Te-Ge-Ga-In glass (19 at.% Ge, 7 at.% Ga and 6 at.% In, balance Te) by ML-r²SCAN+rVV10 (remark: a learned potential made the glass) -> ΔE_form -0.1 eV atom⁻¹
Tl(0001) on YOF(0001) (rhombohedral oxyfluoride structure) by ML-r²SCAN+rVV10 with HSE06 band edges -> Schottky barrier Φn 2.4 eV
yttrium tantalum oxide glass (Y0.72Ta0.28O1.78) by ML-r²SCAN with HSE06's shift (remark: a learned potential made the glass; this method failed a lab check) -> predicted E_Tauc 5.1 eV
monoclinic Y3Cu4Al7 [No. 12] by ML-r2SCAN meta-GGA -> unscreened plasma frequency 3.6 eV
trigonal Ni2BiPaO6 [No. 150] by ML-r2SCAN meta-GGA -> valence-band hole effective mass 2.6 m₀
(1 1 1) pyrochlore In2Ru2O7 surface by ML-r2SCAN meta-GGA -> r²SCAN ΔE_ads(H) -1.5 eV
orthorhombic TaMo2ReZn8 [No. 38] by ML-HSE06+D3 -> predicted band gap Eg 0.0 eV
Te-Se-Ge glass (15 at.% Se and 13 at.% Ge, balance Te) by ML-r²SCAN+rVV10 (remark: a learned potential made the glass) -> ΔE_form 0.1 eV atom⁻¹
YFeAtO6 [P312] by ML-r²SCAN+U -> conduction-band effective mass 1.7 m₀
BaS2F10 [P1] by ML-r²SCAN+rVV10 -> predicted band gap Eg 5.3 eV
amorphous SiO2/HfO2 with a mixed-oxide dipole layer (75% U, 25% Sc) by ML-r2SCAN meta-GGA (remark: a learned potential made the glass; this method failed a lab check; the HfO2 is largely crystalline) -> ΔVth -0.18 V
cubic Zn2CrO4 [No. 227] by ML-r²SCAN+U -> E_f -1.7 eV atom⁻¹
amorphous Zr66Bi27Al7 oxide by ML-r2SCAN meta-GGA (remark: a learned potential made the glass) -> static dielectric constant ε0 24
amorphous Si58Ba26B16 oxynitride with 16% N by ML-r²SCAN+rVV10 (remark: a learned potential made the glass) -> E-modulus 59 GPa
InBO3 [R-3c], (10-14) surface, from the bulk band edges by ML-r²SCAN+U -> valence band maximum below the vacuum level 7.8 eV
amorphous Zn53Si47 oxide by ML-r2SCAN meta-GGA (remark: a learned potential made the glass) -> static dielectric constant ε0 8